According to ML-r2SCAN meta-GGA, a neutral vacant iron site in orthorhombic YFe2Si in Pnma (Fe-rich) has a defect formation enthalpy ΔHf of 1.16 eV.
According to ML-PBEsol + spin-orbit coupling, tetragonal AlNi5As in P4/mmm has a resistivity ρ at 300 K of 17.5 μΩ·cm.